ML-DFT (r2SCAN) predicts that CaPd2Ge2 [I4/mmm] has an average linear thermal expansivity at room temperature of 15.2 ppm/K.
ML-DFT (r2SCAN) predicts that orthorhombic Tl₂O₂BrCl [Pmm2] has an average linear thermal expansivity at room temperature of 19.5 ppm/K.
ML-r²SCAN+rVV10, quasi-harmonic to first order predicts that monoclinic ZnIn₂HfN₄ [P2₁] has a r²SCAN orientation-averaged coefficient of linear thermal expansion at room temperature of 3.6 ppm/K.
ML-r²SCAN, quasi-harmonic to first order predicts that Y2AgZn16 [R3m] has a r²SCAN orientation-averaged coefficient of linear thermal expansion at room temperature of 18.4 ppm/K.